{"compound": "tetragonal CuAlS2(110)/hexagonal Zr5Ge3(10-10)", "method": "ML-r2SCAN+rVV10", "remark": "this method failed a lab check", "ideal work of separation (W_sep) [J m-2]": 2.41}
{"compound": "Cmcm Sr3Sn2O7(100) on P42/nmc HfO2(001)", "method": "ML-r2SCAN+rVV10", "remark": "this method failed a lab check", "ideal work of separation (W_sep) [J m-2]": 1.08}
{"compound": "hexagonal Co(0001)/hexagonal InGaO3(10-12)", "method": "ML-r2SCAN+rVV10", "remark": "this method failed a lab check", "ideal work of separation (W_sep) [J m-2]": 1.91}
{"compound": "PbFCl-type NdSF(001)/monoclinic ZrSe3(001)", "method": "ML-r2SCAN+rVV10", "remark": "this method failed a lab check", "ideal work of separation (W_sep) [J m-2]": 0.31}